Estimates from a network trained on simulations for real and hypothetical materials.

ML-r2SCAN run on tetragonal ZrCIrAl in I-4m2 finished: magnetisation = 0.021 T